Compound  Method  Remark  Energy of formation ΔEf [eV/atom]
95ZrO₂–5MgO glass (mol%)  ML-r²SCAN+rVV10  a learned potential made the glass  -3.64